Estimated by a model fitted to DFT

{"formula": "m-hafnium dioxide", "case": "Mo-W pair (MoHf–WHf)", "xc": "ML-HSE06", "E_bind (Mo_{Hf}•• + W_{Hf}•• -> (Mo_{Hf}-W_{Hf})••••, isolated defects minus complex) [eV]": -0.63}
{"formula": "β-gallia", "case": "F-N pair (F_{O}–N_{i})", "xc": "surrogate HSE06", "E_bind (F_{O}• + N_{i}•• -> (F_{O}-N_{i})•••, isolated defects minus complex) [eV]": -0.87}
{"formula": "quartz (silicon dioxide)", "sg": "P3_221, No. 154", "case": "Ag-Hf pair (AgSi–HfSi)", "xc": "estimated HSE06", "E_bind (E_F at midgap, isolated defects minus complex) [eV]": 0.42}